Machine-learning estimates, not calculations

Formula  Theory  Remark  Result
NbTe2(20-1) [C2/m]/ZrNi3(10-10) [P6_3/mmc] stack  ML-estimated r2SCAN+rVV10  -  work of separation per unit area 1.91 J/m²
TiAlN2(001) [P4/mmm] [rock salt (100)]/ZnTe(110) [F-43m] stack  ML-estimated r2SCAN+rVV10  this method failed a lab check: work of separation  work of separation per unit area 0.88 J/m²
Ba2Nb5O9(001) [P4/mmm]/CaSe(100) [Fm-3m] stack  ML-estimated r2SCAN+rVV10  this method failed a lab check: work of separation  work of separation per unit area 1.39 J/m²
Sn(100) bonded to rutile-type SnO2(100)  ML-estimated r2SCAN+rVV10  this method failed a lab check: a work of adhesion's change between two substrates  interface separation energy 0.86 J/m²
Ag3PS4(100) [Pmn2_1]/Ag2BaGeS4(001) [I-42m] stack  ML-estimated r2SCAN+rVV10  -  work of separation per unit area 0.66 J/m²
PtSi(101) [Pnma]/BaBr2(001) [Pnma] stack  ML-estimated r2SCAN+rVV10  this method failed a lab check: work of separation  work of separation per unit area 0.58 J/m²
LiO(0001) [P6_3/mmc]/CaAl4O7(100) [C2/c] stack  ML-estimated r2SCAN+rVV10  -  work of separation per unit area 1.17 J/m²
P4/mmm TiAl(110) on P-6m2 MoP(10-10)  ML-estimated r2SCAN+rVV10  -  work of separation per unit area 3.39 J/m²
K2S(111) [Fm-3m]/InF3(01-12) [R-3c] stack  ML-estimated r2SCAN+rVV10  -  work of separation per unit area 0.44 J/m²
Pt(110) [Fm-3m]/Cs(110) [Im-3m] stack  ML-estimated r2SCAN+rVV10  -  work of separation per unit area 1.54 J/m²
Pnma Ca2SiO4(100) on Fm-3m MgO(100)  ML-estimated r2SCAN+rVV10  -  work of separation per unit area 0.69 J/m²
P6/mmm TiB2(0001) on Pbcm PbO(100)  ML-estimated r2SCAN+rVV10  this method failed a lab check: work of separation  work of separation per unit area 1.31 J/m²